compound  symmetry  system  method  remark  result
CaTe  Fm-3m  -  ML-r2SCAN and r2SCAN+rVV10  -  static k value 11
Y3Ag9WSe11  P31m  -  ML-r2SCAN  -  predicted energy band gap 0.3 eV
MgAl6Fe16Co6  Pnma  (101) surface  ML-r2SCAN  -  E_vac − E_F 4.1 eV
K2HgO2(110) covered by trigonal La2O3(01-11), fit 2  -  -  ML-r2SCAN+rVV10 with HSE06 band edges  -  valence band offset of the film with respect to the substrate 0.1 eV
YBiO3 (110)  Ibca  -  ML-r2SCAN  -  surface formation energy 0.7 J m-2
CoCu (211)  Pnma  -  ML-r2SCAN  -  surface formation energy 2.0 J m-2
glassy strontium silicon scandium oxide (Sr0.49Si0.34Sc0.17O1.425)  -  -  ML-r2SCAN  a learned potential made the glass  predicted band gap including tail states 4.1 eV
CdH19C12Cl7O7  I222  -  ML-G0W0 with spin-orbit coupling  -  predicted energy band gap 7.3 eV